# Neural-network predictions for possibly hypothetical materials (not first-principles results)

With ML-r2SCAN+rVV10 with HSE06 band edges, we obtain for a P(010)/SnSb2Te4(0001) heterostructure a VBO (P relative to SnSb2Te4) of 0.16 eV.